A fitted model's guesses (not calculations)

an ML model of a dielectric-dependent hybrid with spin–orbit coupling run on β-Ga1.25Al0.75O3/β-Al1.25Lu0.25Ga0.5O3 interface, pseudomorphic on β-Ga2O3(010) (remark: this method failed a lab check) finished: valence band step from β-Al1.25Lu0.25Ga0.5O3 to β-Al0.75Ga1.25O3 = 0.05 eV
an ML model of a dielectric-dependent hybrid with spin–orbit coupling run on SrTiO3/PbTi0.75Hf0.25O3 interface, pseudomorphic on SrHf0.25Ti0.75O3(001) (remark: this method failed a lab check) finished: valence band step from PbHf0.25Ti0.75O3 to SrTiO3 = -0.79 eV
an ML model of a dielectric-dependent hybrid with spin–orbit coupling run on PbGe0.75Ti0.25O3/Ca0.5Pb0.5Hf0.75Ti0.25O3 interface, pseudomorphic on SrTiO3(001) (remark: this method failed a lab check) finished: valence band step from Ca0.5Pb0.5Hf0.75Ti0.25O3 to PbTi0.25Ge0.75O3 = -0.31 eV
an ML model of a dielectric-dependent hybrid with spin–orbit coupling run on Pb0.5Ba0.5ZrO3/LaScO3 interface, pseudomorphic on SrSnO3(001) (remark: this method failed a lab check) finished: valence band step from LaScO3 to Ba0.5Pb0.5ZrO3 = 0.59 eV
an ML model of a dielectric-dependent hybrid with spin–orbit coupling run on BaTiO3/CaGeO3 interface, pseudomorphic on PbZr0.25Sn0.75O3(001) (remark: this method failed a lab check) finished: valence band step from CaGeO3 to BaTiO3 = 0.34 eV
an ML model of a dielectric-dependent hybrid with spin–orbit coupling run on β-Ga2O3/β-Ga0.75Al1.25O3 interface, pseudomorphic on β-Al1.25In0.25Ga0.5O3(001) (remark: this method failed a lab check) finished: valence band step from β-Al1.25Ga0.75O3 to β-Ga2O3 = 0.19 eV
an ML model of a dielectric-dependent hybrid with spin–orbit coupling run on KTaO3/PbHfO3 interface, pseudomorphic on BiScO3(001) (remark: this method failed a lab check) finished: valence band step from PbHfO3 to KTaO3 = -0.85 eV
an ML model of a dielectric-dependent hybrid with spin–orbit coupling run on KSb0.25Nb0.75O3/NaSbO3 interface, pseudomorphic on SrTiO3(001) (remark: this method failed a lab check) finished: valence band step from NaSbO3 to KNb0.75Sb0.25O3 = 0.49 eV